crystal; method; remark; density [g/cm³]
melt-quenched amorphous Nb₀.₅₁Mg₀.₂₅Hf₀.₂₄O₂; ML-r²SCAN+rVV10; a learned potential made the glass; 5.55